Learned estimates of DFT results for real and hypothetical materials.

[ML-r2SCAN with hybrid band edges] amorphous TixHf1−xO2 (x = 0.6)/MoTe2 monolayer stack (remark: a learned potential made the glass; this method failed a lab check): electron tunneling barrier = 0.37 eV
[ML-r2SCAN with hybrid band edges] amorphous Hf0.8Sr0.2O1.1N0.47 on AlGaAs2 (remark: a learned potential made the glass; this method failed a lab check): electron tunneling barrier = 0.98 eV
[ML-r2SCAN with hybrid band edges] amorphous Lu0.7Nb0.3O1.8 on 4H-SiC (remark: a learned potential made the glass; this method failed a lab check): electron tunneling barrier = -0.07 eV
[ML-r2SCAN with hybrid band edges] amorphous GexTi1−xO2 (x = 0.9)/MoS2 monolayer stack (remark: a learned potential made the glass; this method failed a lab check): electron tunneling barrier = 1.00 eV
[ML-r2SCAN with hybrid band edges] amorphous Ti0.7Ga0.3O1.85/Ga2AsP stack (remark: a learned potential made the glass; this method failed a lab check): electron tunneling barrier = 0.40 eV
[ML-r2SCAN with hybrid band edges] amorphous Hf2Dy2O7/Ga2AsSb stack (remark: a learned potential made the glass; this method failed a lab check; 4f levels left out): electron tunneling barrier = 2.51 eV
[ML-r2SCAN with hybrid band edges] amorphous La0.9Ga0.1O1.5/4H-SiC stack (remark: a learned potential made the glass; this method failed a lab check): electron tunneling barrier = 0.17 eV
[ML-r2SCAN with hybrid band edges] amorphous HfxZr1−xO2 (x = 0.6)/SiGe stack (remark: a learned potential made the glass; this method failed a lab check): electron tunneling barrier = 1.78 eV
[ML-r2SCAN with hybrid band edges] amorphous In2Ti2O7/Si3Ge stack (remark: a learned potential made the glass; this method failed a lab check): electron tunneling barrier = 0.19 eV
[ML-r2SCAN with hybrid band edges] amorphous In0.8Mg0.2O1.4/4H-SiC stack (remark: a learned potential made the glass; this method failed a lab check): electron tunneling barrier = -1.85 eV
[ML-r2SCAN with hybrid band edges] amorphous La0.9Zn0.1O1.9 on 4H-SiC (remark: a learned potential made the glass; this method failed a lab check): electron tunneling barrier = 0.23 eV
[ML-r2SCAN with hybrid band edges] amorphous Lu0.6Ta0.4Se1.9 on Ge (remark: a learned potential made the glass; this method failed a lab check): electron tunneling barrier = 1.51 eV
[ML-r2SCAN with hybrid band edges] amorphous Ca0.8Ge0.2O1.2/MoS2 monolayer stack (remark: a learned potential made the glass; this method failed a lab check): electron tunneling barrier = 3.06 eV
[ML-r2SCAN with hybrid band edges] amorphous Pr2O3/4H-SiC stack (remark: a learned potential made the glass; this method failed a lab check; 4f levels left out): electron tunneling barrier = -0.29 eV
[ML-r2SCAN with hybrid band edges] amorphous Ca2Nd2O5 on GaN (remark: a learned potential made the glass; this method failed a lab check; 4f levels left out): electron tunneling barrier = 1.23 eV
[ML-r2SCAN with hybrid band edges] amorphous Sr0.8Ti0.2O1.2/4H-SiC stack (remark: a learned potential made the glass; this method failed a lab check): electron tunneling barrier = -0.26 eV
[ML-r2SCAN with hybrid band edges] amorphous Ta0.9Sr0.1O2.35/WSe2 monolayer stack (remark: a learned potential made the glass; this method failed a lab check): electron tunneling barrier = 0.50 eV
[ML-r2SCAN with hybrid band edges] amorphous Hf0.9Be0.1O1.9/GaN stack (remark: a learned potential made the glass; this method failed a lab check): electron tunneling barrier = 1.93 eV
[ML-r2SCAN with hybrid band edges] amorphous Al0.9Ge0.1O1.05N0.26 on GaN (remark: a learned potential made the glass; this method failed a lab check): electron tunneling barrier = 1.95 eV
[ML-r2SCAN with hybrid band edges] amorphous Al0.9B0.1O1.5/4H-SiC stack (remark: a learned potential made the glass; this method failed a lab check): electron tunneling barrier = 1.11 eV
[ML-r2SCAN with hybrid band edges] amorphous Sc0.7Al0.3O1.09N0.27/GaN stack (remark: a learned potential made the glass; this method failed a lab check): electron tunneling barrier = 1.56 eV
[ML-r2SCAN with hybrid band edges] amorphous Nb0.7Sn0.3O1.71N0.43/Si stack (remark: a learned potential made the glass; this method failed a lab check): electron tunneling barrier = -0.03 eV
[ML-r2SCAN with hybrid band edges] amorphous Al0.8Sm0.2O1.5/MoS2 monolayer stack (remark: a learned potential made the glass; this method failed a lab check; 4f levels left out): electron tunneling barrier = 2.64 eV
[ML-r2SCAN with hybrid band edges] amorphous Ge0.6Tm0.4O1.8/4H-SiC stack (remark: a learned potential made the glass; this method failed a lab check; 4f levels left out): electron tunneling barrier = 0.11 eV
[ML-r2SCAN with hybrid band edges] amorphous Sc0.8Sn0.2O1.6 on 4H-SiC (remark: a learned potential made the glass; this method failed a lab check): electron tunneling barrier = 0.05 eV
[ML-r2SCAN with hybrid band edges] amorphous Ge0.8Ta0.2O2.1/Si stack (remark: a learned potential made the glass; this method failed a lab check): electron tunneling barrier = 0.86 eV
[ML-r2SCAN with hybrid band edges] amorphous Si0.6Pt0.4O1.71N0.19/4H-SiC stack (remark: a learned potential made the glass; this method failed a lab check): electron tunneling barrier = 1.25 eV
[ML-r2SCAN with hybrid band edges] amorphous Sr0.5Ta0.5O1.07N0.46/4H-SiC stack (remark: a learned potential made the glass; this method failed a lab check): electron tunneling barrier = 0.10 eV
[ML-r2SCAN with hybrid band edges] amorphous Y0.7Hf0.3O1.65/Si stack (remark: a learned potential made the glass; this method failed a lab check): electron tunneling barrier = 1.65 eV
[ML-r2SCAN with hybrid band edges] amorphous Al0.9Y0.1O1.5/InGaAs2 stack (remark: a learned potential made the glass; this method failed a lab check): electron tunneling barrier = 3.01 eV
[ML-r2SCAN with hybrid band edges] amorphous Hf0.9B0.1O1.95 on GaAs (remark: a learned potential made the glass; this method failed a lab check): electron tunneling barrier = 2.18 eV
[ML-r2SCAN with hybrid band edges] amorphous Y0.7In0.3O1.5/GaN stack (remark: a learned potential made the glass; this method failed a lab check): electron tunneling barrier = 0.03 eV